Surrogate-model predictions

MgGeAs2(001) covered by UO3(110)
functional: ML-r2SCAN+rVV10
W_sep: 1.4 J m⁻²

monoclinic HfO2(11-1) covered by KAs(001)
functional: ML-r2SCAN+rVV10
W_sep: 0.5 J m⁻²

HfPdSn(100) covered by SrHg(100)
functional: ML-r2SCAN+rVV10
remark: this method failed a lab check: work of separation
W_sep: 1.9 J m⁻²

Te2O5(100) covered by NbPd3(112)
functional: ML-r2SCAN+rVV10
remark: this method failed a lab check: work of separation
W_sep: 2.9 J m⁻²

RbTmO2(10-14) covered by Ti2GaC(0001)
functional: ML-r2SCAN+rVV10
remark: this method failed a lab check: work of separation
W_sep: 1.9 J m⁻²

cubic C(111) covered by ZrTe(10-10)
functional: ML-r2SCAN+rVV10
remark: this method failed a lab check: work of separation
W_sep: 2.2 J m⁻²

ZrGe(010) covered by Hf2Si(101)
functional: ML-r2SCAN+rVV10
W_sep: 3 J m⁻²